Machine-learning estimates for materials that may not exist (not simulated directly):

[ML-r2SCAN+U] SnMo(PO4)2 (C2/m) (remark: without LO-TO splitting): highest-frequency Γ mode without LO–TO splitting = 1202 cm⁻¹
[ML-r2SCAN+rVV10] Sc (0001) contact to monolayer phosphorene: unrelaxed W_sep = 4.81 J/m²
[ML-r2SCAN with HSE06 band edges] MgSnN2 (Pna21), O on N's site (remark: further charges may be stable): (+/0) level relative to the valence band maximum = 2.29 eV
[ML-r²SCAN] Cr3Ba on amorphous ZrO2 (remark: a learned potential made the glass; this method failed a lab check): effective work function (EWF) = 3.56 eV